{"compound": "La6P3TeSe2", "space_group": "C2/m", "method": "ML-r²SCAN+rVV10", "elastic constant (C13) [GPa]": 54}
{"compound": "Ba2Al5Cu4As5", "space_group": "Immm", "method": "ML-r2SCAN", "reflectance (650 nm) [%]": 42}